We used a machine-learned model to estimate what the named method would give for every value below; these are not calculations or measurements. Some random noise has been added.

In estimated HSE06, the incremental binding energy (separate cluster and interstitial minus the combined complex, all neutral) associated with silicon containing a single Pt interstitial attached to the vacancy-centred C2V cluster is 3.9 eV.
Within estimated r2SCAN, the solute segregation energy (energy with the dopant at its preferred interface site less that with it in the semiconductor) for Ta at an interstitial site at the interface of Si(001) with an overlayer of HfH2 (remark: an idealized interface) comes to about -1.5 eV.
Estimated relaxed separation energy per unit area for the interface between Sn(100) and rock salt-type VC(001) containing F at 0.25 monolayer coverage (remark: this method has passed no lab check, and failed one on pairs that react) (estimated r2SCAN+rVV10): about 0.72 J/m².
Question: For a single vanadium interstitial and an interstitial Zn atom side by side in InGaZnO4, what is the pair binding energy (energy of the isolated neutral defects minus that of the neutral pair) in estimated HSE06? Answer: -0.8 eV.
This section concerns CuAu(101) on calcium hexaboride-type YB6(111) with 5.2e14 atoms/cm² of C where the two meet (remark: not checked against measurements), whose relaxed adhesion energy (work per area to split the interface, minimized over which surface keeps the impurity) in estimated r2SCAN is 1.4 J/m2.
Density functional theory with estimated r2SCAN+rVV10 puts the work of adhesion (energy per area to part the interface into relaxed surfaces, leaving the impurity where the energy is lower) for Al3Sc(111) on Ti-ended aluminium diboride-type TiB2(0001) with a sheet density of 4.9e14 F atoms per cm² between them (remark: this method has passed no lab check, and failed one on pairs that react) at 1.75 J/m2.
The estimated HSE06 number for the binding energy of Pd on the In sublattice directly beside a vacant Ga site in In0.5Ga0.5As, with In and Ga in alternate (001) planes (the real alloy is mostly random) (remark: all defects neutral) is about -0.2 eV.
